Machine-learning estimates, not calculations

[ML-HSE06] monoclinic hafnium(IV) oxide, pair made of the nitrogen interstitial and the manganese interstitial (N_i–Mn_i) (remark: shallow levels aren't counted): (4+/3+) CTL above the VBM = 1.37 eV
[estimated HSE06] aluminium nitride (AlN), pair made of phosphorus substituting for nitrogen and calcium substituting for aluminum (PN–CaAl) (remark: shallow levels aren't counted): (0/-) CTL above the VBM = 2.05 eV